{"compound": "non-crystalline Al₀.₅₉B₀.₂₉Na₀.₀₉Ge₀.₀₃O₁.₄₂₅", "method": "ML-r2SCAN+rVV10", "remark": "a learned potential made the glass", "density [g/cm³]": 2.76}
{"compound": "a-Y₀.₄₇Hf₀.₂₃B₀.₃", "method": "ML-DFT (r2SCAN)", "remark": "a learned potential made the glass", "density [g/cm³]": 6.55}